# Machine-learning estimates for known or invented materials (not calculations)

Ga1 W9 in P-4m2, No. 115; ML-r²SCAN; energy of formation 0.06 eV/atom
Ag1 Au3 In1 Pd5(110) surface in P4/nmm, No. 129; ML-r²SCAN; surface energy 1.25 J/m2
TiSe2 (0001) [P-3m1]/RbI (100) [Fm-3m] Schottky contact; ML-r2SCAN+rVV10 with HSE06 band edges (remark: this method failed a lab check); electron barrier 3.85 eV
MgNiSb4O8 in P3; ML-r2SCAN+U (remark: without LO-TO splitting); top optical phonon 744 cm-1
MgZrN2 in P63/mmc; ML-HSE06 (remark: without LO-TO splitting); top optical phonon 703 cm-1
InGaAs2 (110) contacted by ScRu; ML-r²SCAN; interface energy -0.55 J/m²
Si1 Te2(100) surface in P21/c, No. 14, from the bulk band edges; ML-r2SCAN+rVV10; ionization energy 5.22 eV
Ge4 S18 Sn2 Te3 in C2/m, No. 12, neutral S-site vacancy, at the S-rich extreme; ML-r2SCAN+D4; defect formation energy 0.74 eV
Ge1 La1 Nb1(310) surface in I4/mmm, No. 139; ML-r²SCAN; work function 3.28 eV
β-Al0.75In0.5Ga0.75O3/β-Ga2O3 heterostructure, (−201) orientation, at the in-plane lattice constant of β-Al1.5In0.5O3; an ML model of a dielectric-dependent hybrid with spin–orbit coupling (remark: this method failed a lab check); electron barrier from the first layer into the second -0.24 eV
Fe4 Mg1 O16 Sc4 in P-1, No. 2; ML-r2SCAN+U; mean electron mass 3.5 m_e
Al5 Au2 Ca1 Fe9 Zn6 in C2/m, No. 12; ML-r²SCAN (remark: without LO-TO splitting); top optical phonon 342 cm-1